Values estimated by a neural network for known or invented materials

Within ML-r²SCAN+rVV10, the LaFeO3(100)/ZnAl2O4(110) interface (remark: this method failed a lab check) is found to have a work of separation of 3.13 J/m².
Within ML-r²SCAN+rVV10, the Mo5Si3(100)/CaTa4O11(10-12) interface (remark: this method failed a lab check) is found to have a work of separation of 2.00 J/m².